Estimates, from a fitted model

For each compound: ML-estimated band gap E_g [electron volts]; ML-estimated Debye temperature θ_D [K]; ML-estimated high-frequency dielectric constant; ML-estimated average volume per atom [Å³]
Ca2FeBrO3 2.2 364 4.2 15.35
Yb2NiAsO6 2.7 423 4.2 11.18
cadmium calcium oxide Cd0.19Ca0.81O 4.7 538 3.7 13.63
K0.735Ga0.6674Lu0.0426Se0.285O2 4.6 311 2.7 16.28
SrAlIO2 5.3 267 3.3 21.0
ordered AlSe0.5Te0.5 2.1 218 6.9 27.1
K2Cd3(B4O7)4 4.5 524 2.6 10.85
CsCu(PSe4)2 1.6 150 6.0 28.7
Eu3Ge6N11 2.2 457 5.7 13.19
Eu3CaRhO6 (R-3c) 1.5 350 5.5 13.76
Ba3P3Cl0.85F0.15O10 7.0 353 2.7 16.42
copper indium gallium sulfide CuIn0.86Ga0.14S2 1.6 282 6.9 20.8
LaSbS3 (Pnma) 1.7 244 8 24.6
barium samarium iron telluride Ba0.3Sm2Fe0.7Te4 0.23 192 12 30.1
Mo1.4W0.6Se3O 1.5 257 11 18.54
barium vanadium tungsten oxide BaV2WO8 1.7 340 4.6 13.42